Properties predicted by machine learning (not first-principles results)

crystal  symmetry  case  theory  result
Bi6Cl3FO7  Pnma  -  ML-r²SCAN  estimated smallest direct gap including spin–orbit coupling (SOC) 2.91 eV
CuNiV2  Pmm2  -  ML-r²SCAN  ε″ (interband, 1 eV) 44.1
Pa2CdGaF6  R3  -  ML-r²SCAN+U shifted to the HSE06 gap  optical birefringence at 589 nm 0.64
Fr2ZnPdF6  Fm-3m  -  ML-r²SCAN+U  ρ_calc 7.33 g/cm3
AgAlMg2Te4  I-42m  -  ML-r²SCAN+rVV10 and r²SCAN  e⁻ polaron binding energy 11 meV
Sr2NiO3  C2/m  (111) surface  ML-r²SCAN+U  energy of occupied surface states above the valence band maximum 0.218 eV
CuAsTeO6  P-31c  -  ML-r²SCAN  cV(298 K) 0.458 J/(g K)
MoS4Sr  P-6m2  -  ML-r²SCAN+rVV10  transverse acoustic velocity 2.04 km s⁻¹
Au2BaGe  Cmcm  -  ML-r²SCAN  ε″ (interband, 1.25 eV) 18.5
C4FeV  P6/mmm  -  ML-r²SCAN  reflectivity at 633 nm 52.2 %
C12H14BrCuN2  P-1  at 300 K  ML-r²SCAN+rVV10  c-axis phonon thermal conductivity kph 1.33 W/m-K
MgSb  P42/mnm  -  ML-r²SCAN shifted to the HSE06 gap  refractive index nc at 589 nm 3.76
SiTe2Zr  P-3m1  -  ML-r²SCAN+rVV10  ratio of bulk to shear moduli (K/G) 1.45
BC2KN4  Pbcn  -  ML-r²SCAN  transverse acoustic velocity 2.94 km s⁻¹
sodium fluoborate (NaBF4)  P3121  -  ML-r²SCAN  sub-bandgap reflectance 0.0240
Be(GaH4)2  C2/c  -  ML-r²SCAN+rVV10 shifted to the HSE06 gap  E_onset (direct absorption, α = 10/μm) 6.56 eV